Machine-learning estimates, not calculations

ML-predicted r2SCAN+rVV10 gives Ag2O(100) with a V3S(110) overlayer (remark: this method failed a lab check: work of separation) an interfacial work of separation of 3.8 J m⁻². ML-predicted r2SCAN+rVV10 gives Ce(111) bonded to VSi2(0001) (remark: this method has passed no lab check, and failed one on pairs that react) an interfacial work of separation of 3 J m⁻². ML-predicted r2SCAN+rVV10 gives Pm-3m Sr3SnO(110) on Im-3m Li(110) an interfacial work of separation of 0.9 J m⁻². ML-predicted r2SCAN+rVV10 gives BaAg2(112) with a VP(10-10) overlayer an interfacial work of separation of 1.6 J m⁻².